Estimates for ideal, clean interfaces

Fm-3m TiC(100) on Fm-3m K2S(111) was studied in estimated r2SCAN+rVV10 (remark: this method failed a lab check: work of separation), where its work of separation equals 0.31 J/m².

Within estimated r2SCAN+rVV10, the ZrMo₂(111)/Lu(0001) interface is found to have a work of separation of 4 J/m².

Within estimated r2SCAN+rVV10, the MgPd(110)/YB₂(101̄1) interface is found to have a work of separation of 2.19 J/m².

the Zr₅Ge₃(0001)/V(111) interface was studied in estimated r2SCAN+rVV10, where its work of separation equals 3.81 J/m².

the YRh₂(111)/Pt₂Si(101) interface was studied in estimated r2SCAN+rVV10, where its work of separation equals 3.36 J/m².

Pm-3m BaNbO3(110) on I4/mmm Pt2Si(101) was studied in estimated r2SCAN+rVV10, where its work of separation equals 1.42 J/m².

Within estimated r2SCAN+rVV10, the CuAl₂(211)/cubic La(111) interface is found to have a work of separation of 2.62 J/m².

the LuMg(100)/BaSnF₆(011̄2) interface was studied in estimated r2SCAN+rVV10 (remark: this method failed a lab check: work of separation), where its work of separation equals 3.94 J/m².

Within estimated r2SCAN+rVV10, Fm-3m YSb(100) on Pa-3 MgSe2(100) (remark: this method failed a lab check: work of separation) is found to have a work of separation of 1.03 J/m².

the PtSi(011)/LaZn₅(101̄0) interface was studied in estimated r2SCAN+rVV10, where its work of separation equals 2.85 J/m².

Within estimated r2SCAN+rVV10, Pm-3n Mo3Ge(110) on P6/mmm TaB2(10-11) is found to have a work of separation of 4.16 J/m².

Within estimated r2SCAN+rVV10, SrMoO₃(110) covered by Cu(001) (remark: this method has passed no lab check, and failed one on pairs that react) is found to have a work of separation of 1.46 J/m².

Within estimated r2SCAN+rVV10, the WC(101̄0)/Hf₅Ge₃(101̄0) interface is found to have a work of separation of 4.9 J/m².

P4/mbm Ta3B2(110) on P3121 Se(10-10) was studied in estimated r2SCAN+rVV10 (remark: this method failed a lab check: work of separation), where its work of separation equals 3.96 J/m².

Within estimated r2SCAN+rVV10, the PrSF(001)/Cu₂ZnSnS₄(100) interface is found to have a work of separation of 0.45 J/m².

Within estimated r2SCAN+rVV10, the Pd₃S(001)/ZrSiO₄(100) interface (remark: this method failed a lab check: work of separation) is found to have a work of separation of 0.87 J/m².